ML estimates for known or invented materials (not simulated directly).

| compound | functional | remark | formation energy [eV/atom] |
|---|---|---|---|
| glassy Ge$_{42}$As$_9$Si$_9$Se$_{40}$ | ML-r2SCAN+D3 | a learned potential made the glass | -0.08 |
| glassy Ge$_{21}$Si$_{14}$Sb$_5$S$_{30}$Te$_{30}$ | ML-r2SCAN+D3 | a learned potential made the glass | -0.20 |
| glassy 79.5SiO$_2$-16.3Al$_2$O$_3$-4.2Y$_2$O$_3$ (mol%) | ML-DFT (r2SCAN) | a learned potential made the glass | -3.02 |
| amorphous Ga37Si7Se56 | ML-r2SCAN+D3 | a learned potential made the glass | -0.57 |
| amorphous Al48Si31Sc21 oxide | ML-DFT (r2SCAN) | a learned potential made the glass | -3.17 |
| amorphous Te73Ti27 oxynitride with 32% N | ML-DFT (r2SCAN) | a learned potential made the glass | -1.35 |
| glassy Sb$_{14}$Se$_{81}$S$_5$ | ML-r2SCAN+D3 | a learned potential made the glass | 0.03 |
| amorphous Mg80Si20 oxide | ML-DFT (r2SCAN) | a learned potential made the glass | -2.86 |
| glassy As$_{65}$Te$_{35}$ | ML-r2SCAN+D3 | a learned potential made the glass | 0.12 |
| glassy 80.2SiO$_2$-11.4La$_2$O$_3$-8.4Ta$_2$O$_5$ (mol%) | ML-DFT (r2SCAN) | a learned potential made the glass | -3.07 |
| glassy Sb$_{51}$As$_{13}$S$_{29}$Te$_7$ | ML-r2SCAN+D3 | a learned potential made the glass | -0.05 |
| amorphous Si68Ta17Al15 oxynitride with 27% N | ML-DFT (r2SCAN) | a learned potential made the glass | -2.34 |
| glassy S$_{24}$As$_{19}$Te$_{33}$Se$_{24}$ | ML-r2SCAN+D3 | a learned potential made the glass | 0.03 |
| glassy Sc$_{0.75}$Sr$_{0.25}$O$_{1.142}$N$_{0.156}$ | ML-DFT (r2SCAN) | a learned potential made the glass | -3.10 |
| glassy Si$_{0.66}$Y$_{0.29}$Sr$_{0.05}$O$_{1.018}$N$_{0.525}$ | ML-DFT (r2SCAN) | a learned potential made the glass | -2.52 |
| amorphous Si53Ti44Y3 oxynitride with 40% N | ML-DFT (r2SCAN) | a learned potential made the glass | -2.17 |
| glassy 66.7SiO$_2$-17.3Ta$_2$O$_5$-6.2Y$_2$O$_3$-9.9TiO$_2$ (mol%) | ML-DFT (r2SCAN) | a learned potential made the glass | -3.02 |
| amorphous As79Y14Sc7 oxide | ML-DFT (r2SCAN) | a learned potential made the glass | -2.18 |
| glassy As$_{31}$Sb$_{19}$S$_{23}$Se$_{27}$ | ML-r2SCAN+D3 | a learned potential made the glass | -0.08 |
| glassy 50.8Al$_2$O$_3$-41.3SiO$_2$-7.9La$_2$O$_3$ (mol%) | ML-DFT (r2SCAN) | a learned potential made the glass | -3.15 |
| glassy 41.8Al$_2$O$_3$-58.2GeO$_2$ (mol%) | ML-DFT (r2SCAN) | a learned potential made the glass | -2.67 |
| amorphous Ge95Al5 oxide | ML-DFT (r2SCAN) | a learned potential made the glass | -2.14 |
| glassy As$_{32}$Si$_{15}$Te$_{45}$Se$_8$ | ML-r2SCAN+D3 | a learned potential made the glass | 0.04 |
| glassy Si$_{0.57}$Mg$_{0.43}$O$_{1.084}$N$_{0.324}$ | ML-DFT (r2SCAN) | a learned potential made the glass | -2.45 |
| amorphous Si62Al28Y5Ti5 oxynitride with 28% N | ML-DFT (r2SCAN) | a learned potential made the glass | -2.43 |
| glassy 61.5GeO$_2$-18.3Y$_2$O$_3$-20.1TiO$_2$ (mol%) | ML-DFT (r2SCAN) | a learned potential made the glass | -2.77 |
| glassy Ge$_{14}$Ga$_9$S$_{52}$Te$_{25}$ | ML-r2SCAN+D3 | a learned potential made the glass | -0.22 |
| glassy La$_{0.73}$Si$_{0.27}$O$_{0.958}$N$_{0.451}$ | ML-DFT (r2SCAN) | a learned potential made the glass | -2.73 |
| amorphous Al56As26La18 oxide | ML-DFT (r2SCAN) | a learned potential made the glass | -2.96 |
| glassy Ta$_{0.49}$Si$_{0.42}$Mg$_{0.09}$O$_{1.239}$N$_{0.61}$ | ML-DFT (r2SCAN) | a learned potential made the glass | -2.22 |
| glassy Si$_{0.92}$Mg$_{0.08}$O$_{1.126}$N$_{0.53}$ | ML-DFT (r2SCAN) | a learned potential made the glass | -2.21 |
| glassy Ge$_{31}$Si$_{21}$Se$_{48}$ | ML-r2SCAN+D3 | a learned potential made the glass | -0.14 |